Estimated by a model fitted to DFT

At the ML-HSE06 level, one Br atom in place of a host O atom next to N occupying one O site in monoclinic HfO2 shows a binding energy (positive if they attract) (Br_O(+1) + N_O(+4) → Br_O–N_O(+5)) of -0.03 eV.